Learned estimates of DFT results for real and hypothetical materials (not calculations):

[ML-r²SCAN with HSE06 band edges] CaSiO₃ (P-1, no. 2), F at the O position (F(O)) (remark: further charges may be stable): transition level above valence band (+1/0) = 5.14 eV
[ML-r²SCAN+rVV10 with HSE06 band edges] GaSb (F-43m, no. 216), Cr at the Ga position (Cr(Ga)) (remark: further charges may be stable): transition level above valence band (+1/0) = 0.01 eV
[ML-HSE] mullite-type Bi₂Al₄O₉, Sb at the Bi position (Sb(Bi)) (remark: further charges may be stable): transition level above valence band (+1/0) = 0.92 eV
[ML-r²SCAN with HSE06 band edges] Si₂(CN₂)N₂ (Aea2, no. 41), vacancy on the N sublattice (V(N)) (remark: further charges may be stable): transition level above valence band (+1/0) = 2.91 eV
[ML-HSE] CdZn4O5 (I-4m2), Cl on O's site (remark: further charges may be stable): transition level above valence band (+1/0) = 1.85 eV
[ML-HSE] ZnSe (P6₃mc, no. 186), native Se interstitial (Seᵢ) (remark: further charges may be stable): transition level above valence band (+1/0) = 0.41 eV
[ML-HSE] ThCl₄ (I4₁/amd, no. 141), Mn at the Th position (Mn(Th)) (remark: further charges may be stable): transition level above valence band (+1/0) = 0.51 eV
[ML-r²SCAN with HSE06 band edges] Ag₂GaAlS₄ (I-4, no. 82), Ru at the Ag position (Ru(Ag)) (remark: further charges may be stable): transition level above valence band (+1/0) = 1.13 eV
[ML-HSE] chalcopyrite MgSnP₂, In at the Mg position (In(Mg)) (remark: further charges may be stable): transition level above valence band (+1/0) = 2.05 eV
[ML-r²SCAN with HSE06 band edges] CaZn₂N₂ (P-3m1, no. 164), Si at the Zn position (Si(Zn)) (remark: further charges may be stable): transition level above valence band (+1/0) = 1.84 eV
[ML-r²SCAN with HSE06 band edges] In2(Te2O5)(TeO3)2 (C2/c), interstitial O (remark: further charges may be stable): transition level above valence band (+1/0) = 1.04 eV
[ML-r²SCAN with HSE06 band edges] SrGe4S9 (P321), As on Ge's site (remark: further charges may be stable): transition level above valence band (+1/0) = 1.80 eV
[ML-DD-RSH-CAM] CaMg₃GeN₄ (I4₁/a, no. 88), O at the N position (O(N)) (remark: further charges may be stable): transition level above valence band (+1/0) = 3.65 eV
[ML-HSE] Cu₂CdGeTe₄ (I-42m, no. 121), Cd-on-Cu antisite defect (Cd(Cu)) (remark: further charges may be stable): transition level above valence band (+1/0) = 0.68 eV
[ML-HSE] B₂Si₂O₇ (P2₁3, no. 198), native O interstitial (Oᵢ) (remark: further charges may be stable): transition level above valence band (+1/0) = 1.29 eV
[ML-DD-RSH-CAM] Ba3Te2O9 (P63/mmc), Sb on Te's site (remark: further charges may be stable): transition level above valence band (+1/0) = 1.42 eV
[ML-r²SCAN with HSE06 band edges] In₃GaP₄ (P-43m, no. 215), Si at the Ga position (Si(Ga)) (remark: further charges may be stable): transition level above valence band (+1/0) = 1.56 eV
[ML-r²SCAN with HSE06 band edges] SnMo2O8 (C2/c), N on Sn's site (remark: further charges may be stable): transition level above valence band (+1/0) = 1.96 eV
[ML-HSE] SrHgS₂ (P4/nmm, no. 129), Ca at the Hg position (Ca(Hg)) (remark: further charges may be stable): transition level above valence band (+1/0) = 0.20 eV
[ML-HSE] KHF2 (I4/mcm), Ca on K's site (remark: further charges may be stable): transition level above valence band (+1/0) = 8.46 eV
[ML-DD-RSH-CAM] Al₃FeN₄ (Cm, no. 8), vacancy on the N sublattice (V(N)) (remark: further charges may be stable): transition level above valence band (+1/0) = 3.38 eV
[ML-DD-RSH-CAM] Tl₃NbS₄ (P-43m, no. 215), vacancy on the S sublattice (V(S)) (remark: further charges may be stable): transition level above valence band (+1/0) = 1.57 eV
[ML-r²SCAN with HSE06 band edges] AlGeO₃ (P-31m, no. 162), Br at the O position (Br(O)) (remark: further charges may be stable): transition level above valence band (+1/0) = 3.57 eV
[ML-DD-RSH-CAM] Np₂SeO₇ (Pmn2₁, no. 31), Rh at the Np position (Rh(Np)) (remark: further charges may be stable): transition level above valence band (+1/0) = 1.50 eV